Rough figures, taken from calculations and perturbed at random.

For the ΔE_m for 3D migration of Brᵢ migration in zinc blende aluminum arsenide (F-43m, #216, 1- charge state), approximate r²SCAN yields 1.0 eV.
Note that the approximate HSE06 migration barrier height along [0 0 1] for H migration by the interstitial mechanism in TiO2 (P42/mnm, rutile, charge +1) (remark: The test that the top is a first-order saddle didn't settle) is 0.69 eV.
In this work, the (0 0 1) in-plane migration barrier for Pᵢ migration in wurtzite beryllium oxide (P6₃mc, #186, 5+ charge state) (remark: In r2SCAN another form that isn't compact lies up to 0.1 eV below the one that the barrier counts from) at the approximate r²SCAN level is 2.89 eV.
System: Feᵢ migration in bulk 2H-tungsten disulfide (P6₃/mmc, #194, 1+ charge state, unpaired electrons: 3); functional: approximate HSE06; (0 0 1) in-plane migration barrier: about 0.28 eV.
